Estimates for ideal, clean interfaces

| Formula | Functional | Remark | Separation work [J/m^2] |
|---|---|---|---|
| orthorhombic Ag2SO4(011) with a face-centered cubic Pt(110) overlayer | ML-estimated r2SCAN+rVV10 | this method failed a lab check: work of separation | 1.7 |